Surrogate-model predictions for possibly hypothetical materials (not simulated directly):

When Pd₃BiZrC₂ (I222) is calculated with ML-r²SCAN, the bulk elastic modulus is 132 GPa.